At the ML-r2SCAN with HSE06 band edges level, a Si vacancy defect in Sb₄SiTe₇ [P1, #1] (remark: further charges may be stable) shows a (0/-) CTL above the VBM of 0.1 eV. At the ML-r2SCAN+rVV10 level, Ag₃GaI₄ [Cm, #8] shows a conduction-band effective mass of 0.4 m_e. According to ML-r2SCAN, H-doped Pt at 500 K has a grain boundary segregation free energy of -0.2 eV. At the ML-r2SCAN+rVV10 level, Mg₂Sc₂Se₅ [P1̄, #2] shows a conduction-band effective mass of 0.8 m_e. At the ML-r2SCAN+rVV10 level, Nb (110) on top of fluorite-structured CdF₂ (110) (remark: this method failed a lab check) shows a separation work of 2.2 J/m^2. At the ML-r2SCAN with HSE06 band edges level, TiGa3 on H-terminated diamond(110) (remark: this method failed a lab check) shows an n-type SBH of 4.9 eV. According to ML-r2SCAN, melt-quenched amorphous Ni₆₉Lu₂₃Ta₈ (remark: a learned potential made the glass; the modulus is about 15% above a fully relaxed glass's) has an E of 98 GPa. According to ML-r2SCAN, Al₂VAg₈PO₁₂ [Pmn2₁, #31] has a conduction-band effective mass of 0.7 m_e. At the ML-r2SCAN level, a (103)-oriented ZrV₂GeH₆ surface [I4/mmm, #139] shows a workfunction of 4.1 eV. At the ML-r2SCAN level, La₂O₂(PbN₂) [P3̄m1, #164] shows an ε(0) of 29. According to ML-r2SCAN, Sr₁₈Al₄Zn₂InSn₂ [Cm, #8] has a plasma energy of 1.2 eV. According to ML-r2SCAN, Bi₃O₃(TaO₄) [R3m, #160] has a hole effective mass of 3 m_e. At the ML-DD-r2SCANH with spin-orbit coupling level, HoTaO₃ [Ima2, #46] (remark: 4f levels left out) shows a predicted VBM–CBM gap of 2.4 eV. At the ML-r2SCAN level, Ca₃Ga₂N₄ [Pnna, #52] shows a κ_L (avg., isotopically pure, 300 K, r2SCAN-BTE) of 3 W/mK. According to ML-HSE06 + SOC, In0.875Ga0.125As0.5625P0.4375/In0.4375Ga0.5625As on InP(001) (remark: this method failed a lab check) has a ΔE_v (In₀.₈₇₅Ga₀.₁₂₅As₀.₅₆₂₅P₀.₄₃₇₅ relative to In₀.₄₃₇₅Ga₀.₅₆₂₅As) of -0.1 eV. At the ML-r2SCAN+rVV10 with HSE06 band edges level, tetragonal CuMnAs (001) on top of trigonal BaMg₂P₂ (101̄1) (remark: this method failed a lab check) shows an n-type SBH of 0.3 eV. At the ML-r2SCAN+rVV10 level, Ca₂Sr₂Sn₃O₁₀ [Cmce, #64] shows a formation energy per atom of -2.6 eV/atom. At the ML-r2SCAN level, the (110) surface of Ca3SiO5 [P4/mmm] shows an ionization potential (IP) of 4.3 eV. At the ML-HSE06 level, a (101)-oriented GdZnSbO surface [P4/nmm, #129] (from the bulk band edges) shows an ionization potential (IP) of 3.7 eV. According to ML-r2SCAN, AgAl₅Se₈ [F4̄3m, #216] has a conduction-band effective mass of 0.18 m_e. At the ML-r2SCAN+rVV10 with HSE06 band edges level, Cd(0001) on MgGa2O4(001) (spinel structure) shows an n-type SBH of 1.2 eV. According to ML-r2SCAN, a (100)-oriented La₃CoZn surface [C2/m, #12] has an E_surf of 0.7 J/m^2. According to ML-r2SCAN+rVV10, Cu (001) on top of B-terminated CuAl2-structured Mo₂B (001) (remark: this method failed a lab check) has a separation work of 3.7 J/m^2. At the ML-r2SCAN+U level, the Mo–V antisite pair in CrVMoS₇ [P1̄, #2] (charge: 0) shows a defect formation energy E_form of a closely spaced antisite pair of 0.3 eV. At the ML model of the study of adsorption in HSE06 (starting from r2SCAN's structures) level, a (102)-oriented TiV₃Ru₄ surface [Pmmm, #47] shows a H adsorption energy (HSE06) of -1.0 eV. According to ML-DD-RSH-CAM, Sn on Sb's site in ZnSb2O6 [P42/mnm] (remark: further charges may be stable) has a (+/0) CTL above the VBM of 0.8 eV. At the ML-r2SCAN+D4 level, the (112) surface of niobyl phosphate (NbPO₅) [P4₂/m, #84] shows an ionization potential (IP) of 8.8 eV. According to ML-r2SCAN, Sr₄RhAl₃ [Pmm2, #25] has a predicted VBM–CBM gap of 0.0 eV. At the ML-r2SCAN level, a crystalline AuTc electrode on amorphous Al₂O₃ (remark: a learned potential made the glass; this method failed a lab check) shows an effective work function (EWF) of 4.8 eV. According to ML-r2SCAN, a (101)-oriented NiVO₃ surface [Cmcm, #63] (from the bulk band edges) has an ionization potential (IP) of 5.3 eV. At the ML-r2SCAN level, Ba₃SrRh₈O₁₆ [Pbcn, #60] (absolute temperature 300 K) shows a lattice thermal conductivity without isotope scattering of 6 W/mK. At the ML-RPBE level, the (10-12) surface of InTaS2 [P63/mmc] shows a hydrogen adsorption energy calculated with the RPBE functional of -0.2 eV.